We used a machine-learned model to estimate what the named method would give for every value below; these are not calculations or measurements. Some random noise has been added.

When the 1NN complex of Ti on the Si sublattice with one Zn atom in an interstitial position in 3C-SiC (remark: all defects neutral) is treated with ML-HSE06, the defect-defect binding energy is 1.33 eV.
We report the ML-r2SCAN+rVV10 interfacial work of separation (both surfaces relaxed, impurity retained by the one that binds it more strongly) for a layer of Ag(111) on a substrate of NiGe(111) (MnP structure) with S at a coverage of 1 ML sandwiched between them (remark: this method has passed no lab check, and failed one on pairs that react) as 0.9 J/m2.
The energy of segregation (dopant at the optimal interface site minus dopant in the semiconductor) that ML-r2SCAN assigns to Zn at an interstitial site at the interface of Pb (fcc) on SiGe(001) (remark: an idealized interface) is -2.1 eV.
For an extra Cl atom between lattice sites directly beside interstitial Al in silicon, the ML-HSE06 association energy (energy released on pairing, with all species neutral) is about 0.3 eV.
We consider Pt(001) on rutile-type RuO2(101) with a sheet density of 7.5e14 Zr atoms per cm² trapped beneath the film (remark: not checked against measurements), for which the ML-r2SCAN relaxed work of separation (impurity left on the energetically preferred surface) is about 2.2 J/m².
Result for the Nb-on-Ca substitution and a single Ru interstitial in adjacent positions in the CaF2 lattice, ML-HSE06 level, binding energy (drop in energy from two distant neutral defects to one neutral pair): about 2.6 eV.
If you need the solute segregation energy (energy with the dopant at its preferred interface site less that with it in the semiconductor) for one Ge atom in place of a host Si atom sitting between the Ir2Si (Co2Si type) film and the Si(110) surface (remark: an idealized interface), ML-r2SCAN gives 0.05 eV.
The ML-r2SCAN+rVV10 value of the work of adhesion (energy per area to part the interface into relaxed surfaces, leaving the impurity where the energy is lower) for Cr(110)/YOF(0001) (rhombohedral oxyfluoride structure) with a sheet density of 5.0e14 S atoms per cm² between film and substrate (remark: this method failed a lab check: a work of adhesion's change between two substrates) is 0.3 J/m2.
Checked the ML-HSE06 defect-pair binding energy (all species neutral, positive for attraction) for the Bi-on-Zr substitution and Cd on the Zr sublattice on neighbouring sites in monoclinic ZrO2 and got about 3.77 eV.
In this work, the relaxed adhesion energy (work per area to split the interface, minimized over which surface keeps the impurity) for Nb2O5(111) (B-type pentoxide structure) coated with Sn(100), with 6.0 atoms of Zr per square nanometre at the boundary (remark: not checked against measurements) at the ML-r2SCAN level is 1.0 J/m².
The short answer is that the ML-HSE06 neutral binding energy (referenced to the two isolated neutral defects, positive if pairing is favoured) for an extra Pt atom between lattice sites with substitutional Nb on the Ti site as its nearest neighbour in tetragonal SrTiO3 is 0.5 eV.
When Ge (Fd-3m) with one Ru atom in place of a host Ge atom sitting right next to a single vacancy is treated with ML-HSE06, the neutral-state binding energy is 1.48 eV.
Using ML-r2SCAN+rVV10, we find that the work of adhesion (energy per area to part the interface into relaxed surfaces, leaving the impurity where the energy is lower) for the In(101)/rock salt-type VC(001) interface after the addition of a sheet density of 4.1e14 N atoms per cm² (remark: this method has passed no lab check, and failed one on pairs that react) is 1.0 J/m2.
Modelling the first-neighbour pair formed by a substitutional Sb atom and a single Bi atom replacing Si in Si (Fd-3m) with ML-HSE06, one finds that the pair dissociation energy (energy needed to split the neutral pair into isolated neutral defects) is -0.1 eV.
ML-HSE06 predicts the pairing energy (isolated neutral defects minus neutral pair, positive if bound) for monolayer MoSe2 containing Pd at a site normally held by Mo and the Li_Mo substitutional defect as nearest neighbours to be 1.28 eV.
